Rough figures, taken from calculations and perturbed at random

| formula | system | method | complex binding energy with E_F at mid-gap [eV] |
|---|---|---|---|
| monoclinic HfO2 | nearest-neighbor pair of a La atom occupying a Hf site and C substituting for O | approximate HSE06 | 1.45 |